Estimated by a model fitted to DFT

{"compound": "TaO2(100) deposited on KAlF4(102)", "method": "ML-r2SCAN+rVV10", "remark": "this method failed a lab check: work of separation", "work of separation W_sep [J/m^2]": 0.7}
{"compound": "SrRuO3(100) deposited on CoSi2(110)", "method": "ML-r2SCAN+rVV10", "work of separation W_sep [J/m^2]": 3}
{"compound": "Fm-3m Pt(111) on C2/m HgCdO2(11-1)", "method": "ML-r2SCAN+rVV10", "remark": "this method failed a lab check: work of separation", "work of separation W_sep [J/m^2]": 1.6}
{"compound": "Pm-3m YPd3(100) on Fm-3m Ag(100)", "method": "ML-r2SCAN+rVV10", "work of separation W_sep [J/m^2]": 3.2}
{"compound": "Rh(111) deposited on BeO(0001)B", "method": "ML-r2SCAN+rVV10", "remark": "this method failed a lab check: work of separation", "work of separation W_sep [J/m^2]": 1.4}
{"compound": "Pa(110) deposited on fcc Co(100)", "method": "ML-r2SCAN+rVV10", "work of separation W_sep [J/m^2]": 5.3}
{"compound": "Ag(001) on C-terminated W2C(110)", "method": "ML-r2SCAN+rVV10", "remark": "this method has passed no lab check, and failed one on pairs that react", "work of separation W_sep [J/m^2]": 2.2}
{"compound": "TiW(100) [bcc (100)] deposited on YPt3(100)", "method": "ML-r2SCAN+rVV10", "work of separation W_sep [J/m^2]": 5.7}
{"compound": "CuAu(101) on rutile-type GeO2(110)", "method": "ML-r2SCAN+rVV10", "remark": "this method failed a lab check: a work of adhesion's change between two substrates", "work of separation W_sep [J/m^2]": 0.9}
{"compound": "ScVO4(101) deposited on rhombohedral MoS2(0001)", "method": "ML-r2SCAN+rVV10", "work of separation W_sep [J/m^2]": 0.4}
{"compound": "Pnnm CrB4(100) on P213 CoSi(100)", "method": "ML-r2SCAN+rVV10", "work of separation W_sep [J/m^2]": 4}
{"compound": "AlInN2(010) [wurtzite (10-10)] deposited on CaZnF4(112)", "method": "ML-r2SCAN+rVV10", "work of separation W_sep [J/m^2]": 1.1}